1. Li2SrSnBr6 (space group C2/c), (20-1) surface, from the bulk band edges: ML-r²SCAN+rVV10 ionization potential 6.5 eV